Estimates for ideal, clean interfaces

film of P4/mbm Hf₃Ge₂(111) on P6₃22 Ni₃N(0001) / ML-estimated r2SCAN+rVV10 / work of interfacial separation 4.58 J/m2
film of P6₃/mcm Zr₅Al₃C(10-10) on I4/mmm HfH₂(101) / ML-estimated r2SCAN+rVV10 / work of interfacial separation 2.5 J/m2
film of R-3m PdCoO₂(0001) on Fd-3m Bi₂Ir₂O₇(110) / ML-estimated r2SCAN+rVV10 / work of interfacial separation 3.17 J/m2
film of P4₂/mnm MgSb₂O₆(001) on P4₂/mnm CoF₂(110) / ML-estimated r2SCAN+rVV10 / work of interfacial separation 1.46 J/m2
film of P6₃/mmc Ta₄AlC₃(0001) on Immm Li₂PdO₂(001) / ML-estimated r2SCAN+rVV10 (remark: this method failed a lab check: work of separation) / work of interfacial separation 2.7 J/m2
film of I4/mcm CoSn₂(101) on Pm-3m BaSnO₃(100) / ML-estimated r2SCAN+rVV10 (remark: this method failed a lab check: work of separation) / work of interfacial separation 1.2 J/m2
film of Fm-3m PtSn₂(110) on P4₂/mnm MgSb₂O₆(001) / ML-estimated r2SCAN+rVV10 (remark: this method failed a lab check: work of separation) / work of interfacial separation 1.42 J/m2
film of P-6m2 LiPd(10-11) on P6₃/mmc NiSb(10-11) / ML-estimated r2SCAN+rVV10 / work of interfacial separation 2.19 J/m2
film of Cmce BaB₂Se₆(001) on Amm2 BaTiO₃(010) / ML-estimated r2SCAN+rVV10 / work of interfacial separation 0.49 J/m2
R-3m PdCoO2(01-12) on I4/mmm Pt2Si(100) / ML-estimated r2SCAN+rVV10 / work of interfacial separation 1.96 J/m2
P-3m1 Pd3P2S8(0001) on P42/mmc PtS(100) / ML-estimated r2SCAN+rVV10 / work of interfacial separation 0.82 J/m2
rutile-structured MgF₂(100) with a Mg(0001) overlayer / ML-estimated r2SCAN+rVV10 (remark: this method failed a lab check: a work of adhesion's change between two substrates) / work of separation (WoS) 0.3 J/m2
film of Pnma BiF₃(101) on P-62m CaAgP(10-10) / ML-estimated r2SCAN+rVV10 / work of interfacial separation 1.81 J/m2
film of Pm-3m MgAu(100) on Pm-3m ScRh₃(100) / ML-estimated r2SCAN+rVV10 / work of interfacial separation 3.41 J/m2
Fd-3m SrPd2(110) on I-43d Th3Sb4(110) / ML-estimated r2SCAN+rVV10 (remark: this method failed a lab check: work of separation) / work of interfacial separation 2.24 J/m2
film of C2/m Ga₂O₃(100) on Pnnm FeSe₂(001) / ML-estimated r2SCAN+rVV10 / work of interfacial separation 0.49 J/m2
film of Im-3m Na(100) on R-3m PtCoO₂(01-12) / ML-estimated r2SCAN+rVV10 / work of interfacial separation 1.38 J/m2
Fd-3m LiZn(110) on Fm-3m PbSe(100) / ML-estimated r2SCAN+rVV10 (remark: this method failed a lab check: work of separation) / work of interfacial separation 1.05 J/m2
film of I4₁/amd YVO₄(100) on P-3m1 PtS₂(0001) / ML-estimated r2SCAN+rVV10 / work of interfacial separation 0.36 J/m2
film of Pm-3m TmIn₃(100) on Pnna GeAsSe(001) / ML-estimated r2SCAN+rVV10 (remark: this method failed a lab check: work of separation) / work of interfacial separation 1.04 J/m2
Pt(111) on TaN(110) (rock salt structure) / ML-estimated r2SCAN+rVV10 (remark: this method has passed no lab check, and failed one on pairs that react) / work of separation (WoS) 4.7 J/m2
film of Cmcm Nb₂B₃(010) on Fm-3m KBr(110) / ML-estimated r2SCAN+rVV10 (remark: this method failed a lab check: work of separation) / work of interfacial separation 0.53 J/m2
film of P4/mmm MnPt(110) on R-3m RbSmO₂(10-14) / ML-estimated r2SCAN+rVV10 (remark: this method failed a lab check: work of separation) / work of interfacial separation 1.37 J/m2
film of P6₃/mmc NbSe₂(0001) on P6₃/mmc AlTi₄N₃(0001) / ML-estimated r2SCAN+rVV10 / work of interfacial separation 3.17 J/m2
film of P6₃/mmc La(0001) on Fm-3m YH₂(111) / ML-estimated r2SCAN+rVV10 / work of interfacial separation 1.75 J/m2
film of C2/m AlWO₄(20-1) on Pna2₁ MgGeN₂(100) / ML-estimated r2SCAN+rVV10 / work of interfacial separation 0.9 J/m2
Pm-3m HfRu(111) on Pm-3m TiRe(100) / ML-estimated r2SCAN+rVV10 / work of interfacial separation 5.22 J/m2
film of I-4 BAsO₄(100) on Pnnm CaBr₂(010) / ML-estimated r2SCAN+rVV10 / work of interfacial separation 0.65 J/m2
film of Fm-3m Co(100) on Fm-3m ZrO₂(110) / ML-estimated r2SCAN+rVV10 (remark: this method failed a lab check: work of separation) / work of interfacial separation 1.68 J/m2
film of Cmcm LaRh(010) on Fm-3m Li₃Sb(100) / ML-estimated r2SCAN+rVV10 (remark: this method failed a lab check: work of separation) / work of interfacial separation 1.15 J/m2
film of Pm-3m Ca₃PN(110) on Pm-3m CsPbBr₃(110) / ML-estimated r2SCAN+rVV10 / work of interfacial separation 0.64 J/m2
P63/mmc PtSb(10-10) on P4/mmm BaNb4O6(001) / ML-estimated r2SCAN+rVV10 / work of interfacial separation 0.93 J/m2